Throughout this document, values are a machine-learned model's estimates of what the named functional would produce, not calculations or measurements. Some random noise has been added.

Evaluating the segregation energy (negative when the best interface site is more stable than a site inside the semiconductor) for the Sn_Ge substitutional defect at the interface of Ca (fcc) on Ge (001) (remark: an idealized interface) with ML-estimated r2SCAN gives -0.6 eV.
The value we adopt for the ML-estimated r2SCAN interfacial segregation energy (energy at the preferred interface site, taking the semiconductor interior as zero) of magnesium occupying one Si site at an interface site in the Zr2Cu (relaxed from COD 1524981)/Si (001) stack (remark: an idealized interface) is about -3.7 eV.
Here the segregation energy (best interface site versus semiconductor bulk, negative values favour pile-up) for scandium at an interstitial site at the interface of ScNi2Ga on Si (110) (remark: an idealized interface) is given by ML-estimated r2SCAN as -2.4 eV.
Density functional theory with ML-estimated r2SCAN puts the segregation energy (best interface site versus semiconductor bulk, negative values favour pile-up) for one zinc atom in place of a host Si atom sitting between the Pb (fcc) film and the Si (001) surface (remark: an idealized interface) at -1.4 eV.
ML-estimated r2SCAN | the Se_Si substitutional defect placed at the ScAs-on-Si (001) interface (remark: an idealized interface) | segregation energy (energy change on moving the dopant from inside the semiconductor to its most stable interface site) | -2.04 eV
The best-site segregation energy (interface minus semiconductor interior) that ML-estimated r2SCAN assigns to the Pt_i defect at the plane of contact between PdGa and Si (111) (remark: an idealized interface) is about -1.8 eV.
Entry for interstitial gold at the SrSi/SiGe (110) interface (remark: an idealized interface): ML-estimated r2SCAN interface segregation energy (referenced to the dopant inside the semiconductor, negative if the best interface site attracts it) = -3.36 eV.
Question: For an extra vanadium atom between lattice sites at the boundary between Si (111) and a film of ZrAs (remark: an idealized interface), what is the best-site segregation energy in ML-estimated r2SCAN? Answer: -0.5 eV.
The ML-estimated r2SCAN prediction for the segregation energy of a single hafnium interstitial at the buried interface of TiAl3-covered Ge (111) (remark: an idealized interface) is about -2.5 eV.
With ML-estimated r2SCAN, the best-site segregation energy for an extra titanium atom between lattice sites in the interfacial region of Zr5Ge3 (Mn5Si3 type)/Si (001) (remark: an idealized interface) is -3.06 eV.
Density functional theory with ML-estimated r2SCAN puts the interfacial segregation energy for the Zr_i defect at the interface of Si (111) with an overlayer of Zr5Si3 (remark: an idealized interface) at -2.3 eV.
For a system consisting of W on SiGe (001) with boron substituting for Si at the interface (remark: an idealized interface), the ML-estimated r2SCAN solute segregation energy (energy with the dopant at its preferred interface site less that with it in the semiconductor) is about -1.01 eV.
The ML-estimated r2SCAN number for the interfacial dopant segregation energy of vanadium at an interstitial site at the interface of Sn on Si (111) (remark: an idealized interface) is -1.3 eV.
ML-estimated r2SCAN | substitutional carbon on the Ge site at the plane of contact between NiSi2 (fluorite type) and Ge (110) (remark: an idealized interface) | segregation energy | about -0.1 eV
The dopant segregation energy for sulfur at a site normally held by Si at the junction of TiNi3 (relaxed from COD 1010452) and Si (111) (remark: an idealized interface), according to ML-estimated r2SCAN, is -2.09 eV.
Going by ML-estimated r2SCAN, the interface segregation energy for an interstitial tantalum atom located at the Si (110)/Re (hcp) boundary (remark: an idealized interface) should be -2.86 eV.
